At the ML-r2SCAN+rVV10 level, Ba3YBiS6 (barium yttrium bismuth sulfide) in P-1, #2 (remark: without LO-TO splitting) shows a highest Γ-point phonon frequency of 300 1/cm.
According to ML-DFT-r2SCAN, CaGa2As2 (calcium gallium arsenide) in R-3m, #166 has a B0 of 62 GPa.
At the ML-DFT-r2SCAN level, Re3Ru on amorphous HfO2 (remark: a learned potential made the glass; this method failed a lab check) shows a Φm,eff of 4.18 eV.
According to ML-DFT-r2SCAN, ThNiC2 (thorium nickel carbide) in Amm2, #38 has a G of 99 GPa.
According to ML-r2SCAN+rVV10, C5H4MgN2O5 in Pmna has an electron effective mass m* of 5.5 m_0.
At the ML-r2SCAN+D3 level, amorphous P37Ge12S51 (remark: a learned potential made the glass) shows an estimated band gap excluding tail states of 2.15 eV.
At the ML-r2SCAN+rVV10 level, PuNp2TlCdBr12 in C2/c, #15 shows a hole effective mass of 25.7 m_0.
At the ML-r2SCAN+rVV10 level, amorphous 33.3Al2O3–40MgO–17.3HfO2–9.3SiO2 (mol%) (remark: a learned potential made the glass) shows a Young's modulus of 136 GPa.